Approximate values: calculated results with some random noise added.

Approximate HSE06 (VASP, unrelaxed) segregation energy from the bulk for P for Si in plane 5 (site 3, with 4 Si as neighbours) at a contact of amorphous Ti0.50(Si,Ge)0.50 on Si0.5Ge0.5, wide sample 4: about -0.5 eV.
Evaluating the valence offset (film less substrate) for Ag$_{2}$BaGeS$_{4}$(110) (I-42m) on top of ZrO$_{2}$(100) (P4$_{2}$/nmc) with approximate r²SCAN+rVV10 with HSE06 band edges gives about 2.92 eV.
When interstitial F at the In$_{0.25}$Ga$_{0.75}$As/GaAs(001) interface (1.56×10¹⁴ cm⁻²) is treated with approximate HSE06, the segregation energy (from the interior of In0.25Ga0.75As) is about 0.0 eV.
The entry for the ($\mathrm{Si_{Sb}}$–$\mathrm{Si_{Sb}}$) defect complex in zinc-blende gallium(III) antimonide (F-43m, cubic) records the approximate HSE06 binding energy (positive if they attract) (between neutral defects) as about -0.21 eV.
The approximate HSE06 data give the binding energy (positive if they attract) (between neutral defects) for the ($\mathrm{C_{O}}$–$\mathrm{F_{O}}$) defect complex in α-quartz silicon(IV) oxide (remark: C_O–F_O(0) has rearranged away from the named sites; the host may rearrange around F_O(0)) as 4.6 eV.
According to approximate HSE06, the binding energy (positive if they attract) (between neutral defects) for the ($\mathrm{F_{O}}$–$\mathrm{V_{O}}$) defect complex in cubic scandium sesquioxide equals -0.20 eV.
Going by approximate r²SCAN+rVV10 with HSE06 band edges, the electron barrier for the W(110)–CaO(110) interface should be about 1.3 eV.
Within approximate r²SCAN+rVV10 with HSE06 band edges, the electron barrier for CrO$_{2}$(110) (P4$_{2}$/mnm)/InN(11-20) (P6$_{3}$mc) (remark: this method failed a lab check: a barrier's change between two metals on one substrate) comes to -0.60 eV.
